Machine-learning estimates, not calculations

Sn migration by the vacancy mechanism in ZnS in F-43m (zinc-blende, on Zn's site, paired with a vacancy of Zn, charge 0) was studied in estimated DFT-HSE06, where its migration barrier equals 1.82 eV.
Within ML-predicted DFT-HSE06, diffusion of interstitial P in GaSb in F4̄3m (zinc-blende, singly negative) is found to have a migration barrier of 0.82 eV.
V_N-mediated Bi_N diffusion in TaN in P6̄m2 (WC-type) was studied in estimated DFT-r2SCAN, where its migration barrier equals 5.25 eV.
Diffusion of interstitial Fe in ZnO in P6₃mc (wurtzite, triply positive) was studied in ML-DFT-r2SCAN, where its migration barrier equals 0.85 eV.
Within ML-DFT-r2SCAN, diffusion of interstitial Ni in ZrO₂ in P4₂/nmc (tetragonal, doubly positive) is found to have a migration barrier of 2.31 eV.
Within ML-DFT-r2SCAN, diffusion of interstitial Re in La₂O₃ in P3̄m1 (hexagonal, net charge 0) is found to have a migration barrier of 1.34 eV.
Within estimated DFT-r2SCAN, diffusion of interstitial Cr in SiC in P6₃mc (4H, triply positive) is found to have a migration barrier of 3.16 eV.
Diffusion of interstitial Re in GaAs in F4̄3m (zinc-blende, singly positive) was studied in estimated DFT-r2SCAN, where its migration barrier equals 1.26 eV.
V_Ir-mediated Br_Ir diffusion in Ir in Fm3̄m (fcc) was studied in ML-predicted DFT-r2SCAN, where its migration barrier equals 2.02 eV.
W migration by the interstitial mechanism in ZnTe in F-43m (zinc-blende, charge +1) was studied in ML-predicted DFT-r2SCAN, where its migration barrier equals 1.1 eV.
Within ML-DFT-HSE06, F migration by the vacancy mechanism in SiO2 in P3221 (α-quartz, on O's site, paired with a vacancy of O, charge +3) is found to have a migration barrier of 3.31 eV.
Within ML-estimated DFT-r2SCAN, Mn migration by the interstitial mechanism in GeO2 in P3121 (α-quartz, charge +1) is found to have a migration barrier of 0.31 eV.